Machine-learning estimates, not calculations

Q: What does ML-r2SCAN+rVV10 give for the NbAu<sub>2</sub> (10-10) (P6/mmm)/ZrRh<sub>3</sub> (100) (Pm-3m) interface?
A: The work of interfacial separation is 5.8 J/m2.